formula  symmetry  theory  workfunction [eV]
Ba$_{4}$LaMg$_{5}$(100)  P4/mmm, tetragonal  ML-r²SCAN  2.76
Heusler LiIrGa$_{2}$(221)  -  ML-r²SCAN  3.89